Machine-learning estimates, not calculations

Migration of interstitial gold in BN [F-43m] (zinc-blende, charge +1) was studied in ML-r2SCAN, where its migration enthalpy equals 1.68 eV.
O at a site normally held by Si immediately neighbouring a single N interstitial in 4H-SiC was studied in ML-predicted HSE06, where its stabilization energy of the pair in O_Si(+1) + N_i(0) → O_Si–N_i(+1) equals 2.85 eV.
Se on O's site next to Ta on Ge's site in alpha-quartz GeO2 [P3121] was studied in estimated HSE06, where its fixed-charge binding energy (q = +1) equals -0.05 eV.
Nb_Al + V_Al complex in the -1 charge state in Al2O3 [C2/m] (θ-phase) was studied in ML-predicted r2SCAN, where its energy barrier for diffusion (excluding formation) equals 2.82 eV.
Au on the Si sublattice with Pt at a site normally held by Si as its nearest neighbour in diamond cubic Si [Fd-3m] was studied in ML-estimated HSE06, where its binding energy (positive if they attract) (Au_Si(-1) + Pt_Si(-1) → Au_Si–Pt_Si(-2)) equals 1.39 eV.
The Nb_Ga substitutional defect next to O at an interstitial site in wurtzite GaN was studied in estimated HSE06, where its binding energy for all-neutral constituents equals 2.01 eV.
A nearest-neighbor pair of interstitial Na and a C_N substitution in wurtzite AlN [P63mc] was studied in surrogate HSE06, where its energy lowering upon pairing, C_N(+3) + Na_i(+1) → C_N–Na_i(+4) equals -0.59 eV.
Within ML-estimated HSE06, the S_O substitutional defect in the first coordination shell of the Se-on-O substitution in beta-Ga2O3 [C2/m] is found to have a complex binding energy, S_O(+2) + Se_O(0) → S_O–Se_O(+2) of 0.79 eV.